Surrogate-model predictions

| Compound | Space group | Case | Theory | Remark | Result |
|---|---|---|---|---|---|
| zinc-blende ZnS | - | tantalum in place of one zinc atom paired with tungsten substituting for zinc | estimated HSE06 | - | binding energy for E_F pinned at mid-gap -0.08 eV |
| alpha-Al2O3 | R-3c | Sn_Al substitution beside substitutional Sn on the Al sublattice | ML-HSE06 | shallow levels aren't counted | transition level above valence band (0/-2) 6.24 eV |
| AlN | - | Si(i) in charge state -2, wurtzite | ML-predicted HSE06 | - | long-range migration barrier 1.51 eV |
| SiC | - | Sn on the Si site paired with a Si vacancy in the -1 charge state, 4H | surrogate r2SCAN | - | activation energy for migration 3.75 eV |
| zinc-blende GaAs | F-43m | complex of one O atom in place of a host As atom and O substituting for As at nearest-neighbour separation | ML-estimated HSE06 | - | binding energy (positive if they attract) (between neutral defects) 1.29 eV |
| ZrO2 | P42/nmc | interstitially diffusing Be carrying total charge +2, tetragonal | ML-r2SCAN | - | migration enthalpy 1.05 eV |
| rutile SnO2 | - | Ta on Sn's site next to Zr on Sn's site | ML-predicted HSE06 | - | binding energy (positive if they attract) (Ta_Sn(+1) + Zr_Sn(0) → Ta_Sn–Zr_Sn(+1)) 0.16 eV |
| zinc oxide (ZnO) | - | pair made of N in an interstitial position and vanadium in an interstitial position | estimated HSE06 | - | binding energy of the complex (energy cost of separating the pair) for neutral pair from neutral constituents 2.33 eV |
| Hf0.5Zr0.5O2 in hafnia's polar orthorhombic form, with Hf and Zr in alternate (001) planes | - | Mg on Hf's site next to interstitial Fe | ML-HSE06 | shallow levels aren't counted | ε(-1/-2) above the valence band maximum 4.21 eV |
| crystalline InGaZnO4, with Ga and Zn ordered in rows | - | vacant Zn site immediately neighbouring substitutional Fe on the In site | ML-HSE06 | - | binding energy of the pair in charge state +2 -0.18 eV |
| zinc-blende SiGe | - | arsenic on the silicon site paired with bismuth at a germanium site, an ordered alloy | ML-estimated HSE06 | - | binding energy when E_F lies at the conduction band's bottom 0.37 eV |
| h-BN | P63/mmc | C_B-Ni_i complex | ML-estimated HSE06 | shallow levels aren't counted | ε(0/-1) above the valence band maximum 4.08 eV |
| bixbyite Sc2O3 | - | nearest-neighbor pair of a Mg_Sc substitution and arsenic substituting for scandium | surrogate HSE06 | - | neutral complex dissociation energy 2.29 eV |
| wurtzite GaN | P63mc | first-neighbour pair formed by interstitial Cl and a single Mg atom replacing Ga | ML-estimated HSE06 | - | defect-pair binding energy for Mg_Ga(-1) + Cl_i(0) → Mg_Ga–Cl_i(-1) 0.65 eV |
| rutile TiO2 | - | Mg_Ti-Ni_i pair | estimated HSE06 | - | neutral-state association energy 4.23 eV |
| CdTe | - | mobile interstitial P carrying total charge +3, zinc-blende | ML-HSE06 | - | kinetic barrier to long-range diffusion 1.03 eV |
| C-type Y2O3 | - | F on the O sublattice adjacent to interstitial N | ML-estimated HSE06 | shallow levels aren't counted | charge transition level (-1/-2) below the conduction band minimum 2.07 eV |
| monoclinic HfO2 | P21/c | Ca on the Hf sublattice next to Ca occupying one Hf site | surrogate HSE06 | shallow levels aren't counted | charge transition level (0/-1) below the conduction band minimum 4.62 eV |
| 2H-MoS2 | P63/mmc | P_Mo-Sn_Mo complex | ML-predicted HSE06 | shallow levels aren't counted | location of ε(0/-1) above the valence band edge 0.05 eV |
| rock-salt ZrN | - | Ge_N + V_N complex | ML-r2SCAN | - | diffusion barrier 3.84 eV |
| cuprite (Cu2O) | - | substitutional Mo on the Cu sublattice beside Al in place of one Cu atom | surrogate HSE06 | - | binding energy with the Fermi level at the conduction band's bottom 0.12 eV |
| 2H-WS2 | P63/mmc | Al_W-N_S complex | ML-predicted HSE06 | shallow levels aren't counted | transition level above valence band (-1/-2) 0.66 eV |
| β-Ga2O3 | - | interstitial Mn and one Ti atom in place of a host Ga atom side by side | ML-estimated HSE06 | - | charge-neutral pair binding energy 0.2 eV |
| WSe2 | P63/mmc | P interstitial [-1], bulk 2H | ML-estimated r2SCAN | - | migration barrier 1.13 eV |
| Nb | Im-3m | Pd migration by the vacancy mechanism, bcc, on Nb's site, paired with a vacancy of Nb | ML-r2SCAN | - | long-range migration barrier 1.27 eV |
| α-SnO | P4/nmm | H at an interstitial site and a single Te atom replacing O side by side | estimated HSE06 | - | energy released by the reaction Te_O(0) + H_i(+1) → Te_O–H_i(+1) 0.2 eV |
| bixbyite In2O3 | Ia-3 | La in place of one In atom paired with Sn substituting for In | estimated HSE06 | - | binding energy of the pair in charge state +2 -0.14 eV |
| diamond-cubic Ge | Fd-3m | Se_Ge-Se_Ge complex | ML-estimated HSE06 | - | binding energy of the +1 complex 0.64 eV |
| α-quartz SiO2 | - | cadmium in place of one silicon atom beside carbon substituting for oxygen | ML-estimated HSE06 | shallow levels aren't counted | +1/0 thermodynamic level (from VBM) 3.61 eV |
| β-Si3N4 | - | nearest-neighbor pair of tin in place of one silicon atom and silicon replacing a nitrogen atom | ML-predicted HSE06 | - | complex binding energy with E_F at the conduction band's bottom 0.51 eV |
| diamond | - | Cu_C-V_C pair [0] | ML-HSE06 | - | migration barrier 6.72 eV |
| zinc-blende AlAs | - | Mo_int^+1 | ML-predicted r2SCAN | - | energy barrier for diffusion (excluding formation) 1.55 eV |